According to ML-r2SCAN, HfAgTlS3 (Cmcm) has a shear modulus of 23.1 GPa.